the Zr5Pd9P7 (001) surface in C2/m, no. 12 was studied in ML-r2SCAN meta-GGA, where its work function φ equals 4.6 eV.